Values estimated by a neural network for materials that may not exist (not simulated directly):

Task: estimate the ML-r2SCAN result for CaAuIn₂ in F4̄3m, no. 216.
Answer: plasma frequency ωp 6.52 eV